Estimates, from a fitted model

# ML-estimated Debye temperature [kelvin]; ML-estimated formation energy [eV per atom]; ML-estimated total thermal conductivity [W/m·K]; ML-estimated bulk modulus [GPa]; ML-estimated volume per atom [Å³]
YCu2Lu2Se2O4: 286 -2.58 2.38 100 15.2
GeTeRu: 361 -0.30 8.7 110 19.2
Cr2Ga2CuS7: 348 -0.86 2.19 80 18.1
Y2GaCu9: 319 -0.25 30.0 110 14.8
Ga14B2Ru2Pt3: 290 -0.38 10.0 120 15.7
Sn0.96Zr0.04O2: 552 -2.06 57 210 11.9
V2Ge0.22As0.78C: 530 -0.55 17.9 200 11.9
Eu1.8Fe0.2Ir2O7 (Fd-3m): 360 -2.04 4.87 200 12.3
NbGa5Co (P4/mmm): 339 -0.31 26.9 120 15.4
Hg0.8H0.2 (R-3m): 78.9 0.11 13.8 23 21
Zr5Ge2.32Ru0.68: 311 -0.81 6.7 120 19.4
YbY5CuSn6: 261 -0.79 9.4 68 26
CeMg4Zn2: 309 -0.20 20.6 51 22
Li2PdGa12: 290 -0.25 30.7 65 17.6
SrCo2Ge9: 329 -0.22 10.7 90 18.1
TlCeCdTe3: 141 -0.95 0.63 26 34
Be0.85Te0.15: 631 -0.10 22.1 90 11.6
Hf0.76Ta0.24: 153 -0.05 15.3 110 21
TaGaPt: 287 -0.62 8.7 180 17.7
DyOs2: 266 -0.28 10.4 220 17.8
AlCo6Ni6 (Fd-3m): 452 -0.13 75 190 11.1
BaTa2SnGe3C: 272 -0.37 10.0 100 20.0
Ba0.178Sr0.712Ir4P12: 408 -0.72 6.8 160 16.2
VTe0.8Se1.2: 182 -0.62 3.28 41 22
Nb0.08Ta0.92: 254 -0.03 49.9 200 18.0
CeGdRe5: 207 -0.16 9.1 180 18.6
PrBOs2Rh2: 272 -0.39 11.4 220 15.1
GdTlCu4 (F-43m): 263 -0.22 1.84 100 16.0
LaAg0.4O0.6Sb2: 227 -1.38 8.5 66 25
Ce5Pb3Ag: 146 -0.66 0.88 47 31
EuNiOP: 284 -1.82 4.53 90 15.9
LiTb2Si2: 372 -0.71 6.0 74 21